Machine-learning estimates, not calculations

crystal, functional, remark, result
InN (0001)A [P63mc] with a Pm (0001) [P63/mmc] overlayer, ML-predicted r²SCAN+rVV10, this method failed a lab check: work of separation, work of separation per unit area 3.54 J/m2
Fm-3m CsF(100) on F-43m GaSb(110), ML-predicted r²SCAN+rVV10, -, work of separation per unit area 0.18 J/m2
Fm-3m Au(111) on I4/mmm TaNi2(110), ML-predicted r²SCAN+rVV10, -, work of separation per unit area 3.44 J/m2
Ti2C (111) [Fd-3m] with a Mo2C (101) [Pbcn] overlayer, ML-predicted r²SCAN+rVV10, -, work of separation per unit area 4.88 J/m2
Ho (10-10) [P63/mmc] with a NbIr (110) [P4/mmm] overlayer, ML-predicted r²SCAN+rVV10, -, work of separation per unit area 3.83 J/m2
ZrTe (11-20) [P-6m2] with a LaRh2 (100) [Fd-3m] overlayer, ML-predicted r²SCAN+rVV10, -, work of separation per unit area 2.6 J/m2
Al2O3 (0001) [R-3c] with a ZrRu (100) [Pm-3m] overlayer, ML-predicted r²SCAN+rVV10, this method failed a lab check: work of separation, work of separation per unit area 2.11 J/m2
Ti (10-10) [P63/mmc] with a NbAu2 (10-11) [P6/mmm] overlayer, ML-predicted r²SCAN+rVV10, -, work of separation per unit area 4.05 J/m2
HfSi (001) [Pnma] with a Ga (111) [Cmce] overlayer, ML-predicted r²SCAN+rVV10, -, work of separation per unit area 2.13 J/m2
Ga2O3 (0001) [R-3c] with a C (111) [Fd-3m] overlayer, ML-predicted r²SCAN+rVV10, -, work of separation per unit area 1.74 J/m2
LiC (101) [Immm] with an Ag (111) [Fm-3m] overlayer, ML-predicted r²SCAN+rVV10, this method failed a lab check: work of separation, work of separation per unit area 0.54 J/m2
R-3m GeSb2Te4(0001) on F-43m GaP(111)B, ML-predicted r²SCAN+rVV10, -, work of separation per unit area 0.46 J/m2
Sr2Nb5O9 (001) [P4/mmm] with a Ti5Si4 (001) [P41212] overlayer, ML-predicted r²SCAN+rVV10, -, work of separation per unit area 1.97 J/m2
Ni(111) on Ta-ended Ta2N(10−11) (ε-Fe2N structure), ML-predicted r²SCAN+rVV10, "this method has passed no lab check, and failed one on pairs that react", interface separation energy 4.74 J/m2
VH2 (110) [Fm-3m] with a TiC (100) [Fm-3m] overlayer, ML-predicted r²SCAN+rVV10, -, work of separation per unit area 2.55 J/m2
P63/mmc Li3P(0001) on R3m MoS2(0001), ML-predicted r²SCAN+rVV10, -, work of separation per unit area 0.38 J/m2
Li2ZrF6 (10-11) [P-31m] with a Te3SeO8 (001) [P-1] overlayer, ML-predicted r²SCAN+rVV10, -, work of separation per unit area 0.41 J/m2
Cmcm HfSi2(021) on R-3c Ba3W2O9(11-23), ML-predicted r²SCAN+rVV10, this method failed a lab check: work of separation, work of separation per unit area 0.89 J/m2
Pm-3n W(100) on Fm-3m Au(111), ML-predicted r²SCAN+rVV10, -, work of separation per unit area 3.95 J/m2
C2/m TaSb2(001) on C2/c MgGeO3(110), ML-predicted r²SCAN+rVV10, this method failed a lab check: work of separation, work of separation per unit area 1.29 J/m2
TiSe (10-10) [P63/mmc] with a TaNi3 (010) [Pmmn] overlayer, ML-predicted r²SCAN+rVV10, -, work of separation per unit area 3.03 J/m2
BeTe (110) [F-43m] with a MgTe2 (110) [Pa-3] overlayer, ML-predicted r²SCAN+rVV10, -, work of separation per unit area 0.45 J/m2
CuZn(110) on Ti-ended Ti5Si3(0001) (Mn5Si3 structure), ML-predicted r²SCAN+rVV10, "this method has passed no lab check, and failed one on pairs that react", interface separation energy 3.34 J/m2
KPrTe2 (0001) [R-3m] with a NaF (100) [Fm-3m] overlayer, ML-predicted r²SCAN+rVV10, -, work of separation per unit area 0.24 J/m2
CdZnTe2 (100) [P-4m2] [zincblende (110)] with a NaF (100) [Fm-3m] overlayer, ML-predicted r²SCAN+rVV10, -, work of separation per unit area 0.2 J/m2
I41/amd WB(001) on P42/mnm SnO2(100), ML-predicted r²SCAN+rVV10, this method failed a lab check: work of separation, work of separation per unit area 2.07 J/m2
Tl2O (0001) [R-3m] with a Ni3Si (111) [Pm-3m] overlayer, ML-predicted r²SCAN+rVV10, this method failed a lab check: work of separation, work of separation per unit area 1.04 J/m2
SrSnO3 (010) [Pnma] with a LaCd (110) [Pm-3m] overlayer, ML-predicted r²SCAN+rVV10, this method failed a lab check: work of separation, work of separation per unit area 2.94 J/m2
TiC (100) [Fm-3m] with a LuIr2 (111) [Fd-3m] overlayer, ML-predicted r²SCAN+rVV10, -, work of separation per unit area 3.02 J/m2
Sr4As2O (101) [I4/mmm] with a MgSe2 (100) [Pa-3] overlayer, ML-predicted r²SCAN+rVV10, -, work of separation per unit area 0.86 J/m2
Fe2B (001) [I4/mcm] with a Ti5Si3 (10-10) [P63/mcm] overlayer, ML-predicted r²SCAN+rVV10, -, work of separation per unit area 4.85 J/m2
Pmmn RuB2(100) on P-31m Ta2N(0001), ML-predicted r²SCAN+rVV10, -, work of separation per unit area 5.52 J/m2